LaZn on ZnO(10-10)
functional: ML-r2SCAN with HSE06 band edges
remark: this method failed a lab check
E_c − E_F at the interface: -0.33 eV